# Neural-network predictions for materials that may not exist

1. K2Rb2GePbO6 [I212121], neutral O monovacancy (VO), O-rich regime: ML-HSEsol formation energy 1.83 eV
2. francium beryllium sulfide (Fr2Be3S4) [Ibam]: ML-DFT-HSE06 predicted electronic band gap 4.17 eV